Surrogate-model predictions

hexagonal Ru(0001) grown on cubic ThN(111) by ML-estimated r2SCAN+rVV10 -> interfacial work of separation 4.42 J/m^2
P6/mmm ZrB2(0001) on Pnma MoGe2(001) by ML-estimated r2SCAN+rVV10 -> interfacial work of separation 4 J/m^2
cubic MgAg(111) grown on tetragonal OsAl2(101) by ML-estimated r2SCAN+rVV10 (remark: this method failed a lab check: work of separation) -> interfacial work of separation 2.56 J/m^2
orthorhombic Co2Si(101) grown on trigonal BaMg2P2(0001) by ML-estimated r2SCAN+rVV10 (remark: this method failed a lab check: work of separation) -> interfacial work of separation 2.11 J/m^2
Si-ended Ti3SiC2(0001) (312 MAX structure)/Bi(0001) interface by ML-estimated r2SCAN+rVV10 (remark: this method has passed no lab check, and failed one on pairs that react) -> interfacial work of separation 0.7 J/m^2
orthorhombic ScSi(001) grown on hexagonal Re(0001) by ML-estimated r2SCAN+rVV10 -> interfacial work of separation 3.55 J/m^2
orthorhombic YCuS2(001) grown on tetragonal K2PdCl4(100) by ML-estimated r2SCAN+rVV10 -> interfacial work of separation 0.26 J/m^2
P6/mmm YSi2(10-11) on F-43m SiGe(110) by ML-estimated r2SCAN+rVV10 (remark: this method failed a lab check: work of separation) -> interfacial work of separation 1.79 J/m^2
cubic LuIr2(111) grown on tetragonal In(101) by ML-estimated r2SCAN+rVV10 -> interfacial work of separation 2.5 J/m^2
N-ended Ti3AlN(111) (antiperovskite structure)/V(110) interface by ML-estimated r2SCAN+rVV10 (remark: this method has passed no lab check, and failed one on pairs that react) -> interfacial work of separation 5.06 J/m^2
trigonal Ge3N4(10-10) grown on orthorhombic Rh2S3(001) by ML-estimated r2SCAN+rVV10 -> interfacial work of separation 1.92 J/m^2
hexagonal Mg(10-11) grown on trigonal PtTe2(0001) by ML-estimated r2SCAN+rVV10 -> interfacial work of separation 0.93 J/m^2
tetragonal Zr2Ni(211) grown on hexagonal WB2(0001) by ML-estimated r2SCAN+rVV10 -> interfacial work of separation 5.31 J/m^2
cubic Ni3Si(100) grown on hexagonal Ti2InN(0001) by ML-estimated r2SCAN+rVV10 -> interfacial work of separation 5.49 J/m^2
cubic CdTe(110) grown on orthorhombic Au2O3(110) by ML-estimated r2SCAN+rVV10 -> interfacial work of separation 1.88 J/m^2
Pnma PtSi(101) on Cmcm Ca3VN3(001) by ML-estimated r2SCAN+rVV10 (remark: this method failed a lab check: work of separation) -> interfacial work of separation 2.22 J/m^2